Estimated by a model fitted to DFT

We ran ML-predicted HSE06 on the complex formed by F replacing C and a Cu interstitial (F_C–Cu_i) in 4H-SiC (remark: shallow levels aren't counted) and found that its (+2/+1) level relative to the valence band maximum is 1.84 eV.
When Li on Be's site next to a vacancy of O in wurtzite BeO (P63mc) is calculated with ML-predicted HSE06 (remark: shallow levels aren't counted), the (-1/-3) level relative to the valence band maximum is 9.02 eV.
When the complex formed by W replacing Hf and a K interstitial (W_Hf–K_i) in monoclinic HfO2 is calculated with estimated HSE06 (remark: shallow levels aren't counted), the (0/-2) level relative to the valence band maximum is 5.18 eV.
We ran estimated HSE06 on the complex formed by Ca replacing Si and P replacing Si (CaSi–PSi) in β-Si3N4 (remark: shallow levels aren't counted) and found that its (-1/-3) level relative to the valence band maximum is 4.95 eV.
We ran ML-estimated HSE06 on the complex formed by F replacing As and Ti replacing Ga (FAs–TiGa) in CuAu-I ordered In0.5Ga0.5As (#115) (atomically ordered alloy) (remark: shallow levels aren't counted) and found that its (+3/+1) level relative to the valence band maximum is 0.08 eV.
When the complex formed by C replacing Si and a Li interstitial (C_Si–Li_i) in low quartz (SiO2) is calculated with surrogate HSE06 (remark: shallow levels aren't counted), the (0/-1) level relative to the valence band maximum is 5.82 eV.
We ran ML-predicted HSE06 on Mg on Si's site next to S on O's site in HfSiO4 (I41/amd) (remark: shallow levels aren't counted) and found that its (0/-2) level relative to the valence band maximum is 2.93 eV.
We ran ML-estimated HSE06 on the complex formed by Mo replacing Ga and a vacancy on the O sublattice (MoGa–VO) in beta-Ga2O3 (#12) (remark: shallow levels aren't counted) and found that its (+5/+4) level relative to the valence band maximum is 0.73 eV.
We ran ML-HSE06 on the complex formed by Al replacing Zr and Si replacing Zr (AlZr–SiZr) in monoclinic ZrO2 (#14) (remark: shallow levels aren't counted) and found that its (+1/0) level relative to the valence band maximum is 0.78 eV.
When In on Mg's site next to N on O's site in MgO (Fm-3m) is calculated with ML-predicted HSE06 (remark: shallow levels aren't counted), the (+2/+1) level relative to the valence band maximum is 0.36 eV.
When the complex formed by Te replacing P and Ti replacing Ga (TeP–TiGa) in zinc-blende GaP is calculated with estimated HSE06 (remark: shallow levels aren't counted), the (+1/0) level relative to the valence band maximum is 1.35 eV.
When the complex formed by Ag replacing Al and a Be interstitial (Ag_Al–Be_i) in wurtzite AlN (#186) is calculated with ML-predicted HSE06 (remark: shallow levels aren't counted), the (0/-2) level relative to the valence band maximum is 5.1 eV.
When the complex formed by an Al antisite on the O site and a vacancy on the O sublattice (AlO–VO) in theta-Al2O3 (#12) is calculated with estimated HSE06 (remark: shallow levels aren't counted), the (+3/+1) level relative to the valence band maximum is 3.06 eV.
When La on Sr's site next to N on O's site in tetragonal SrTiO3 (I4/mcm) is calculated with surrogate HSE06 (remark: shallow levels aren't counted), the (+4/+3) level relative to the valence band maximum is 1.43 eV.
When the complex formed by substitutional Ga and a vanadium interstitial in c-Si is calculated with surrogate HSE06 (remark: shallow levels aren't counted), the (+1/0) level relative to the valence band maximum is 0.88 eV.
We ran surrogate HSE06 on O on N's site next to interstitial K in wurtzite GaN (P63mc) (remark: shallow levels aren't counted) and found that its (+2/0) level relative to the valence band maximum is 3.04 eV.
When As on C's site next to interstitial vanadium (V, which isn't a vacancy) in C (Fd-3m) is calculated with surrogate HSE06 (remark: shallow levels aren't counted), the (+1/0) level relative to the valence band maximum is 3.06 eV.
When the complex formed by Ca replacing Mo and Sc replacing Mo (CaMo–ScMo) in 2H-MoS2 (#194) is calculated with estimated HSE06 (remark: shallow levels aren't counted), the (0/-1) level relative to the valence band maximum is 0.14 eV.
When the complex formed by Ag replacing Zr and Re replacing Zr (AgZr–ReZr) in ordered Hf0.5Zr0.5O2 (#7) (atomically ordered alloy) is calculated with ML-predicted HSE06 (remark: shallow levels aren't counted), the (0/-1) level relative to the valence band maximum is 3 eV.
We ran ML-estimated HSE06 on As on N's site next to B on N's site in h-BN (P63/mmc) (remark: shallow levels aren't counted) and found that its (0/-1) level relative to the valence band maximum is 3.85 eV.
When the complex formed by Lu replacing La and Zr replacing La (LuLa–ZrLa) in rhombohedral perovskite LaAlO3 is calculated with surrogate HSE06 (remark: shallow levels aren't counted), the (+1/0) level relative to the valence band maximum is 4.78 eV.